Machine-learning estimates, not calculations

We ran surrogate r²SCAN+rVV10 on the AgCd2GaS4 (100)/KLuS2 (0001) interface and found that its separation work is 0.43 J m-2.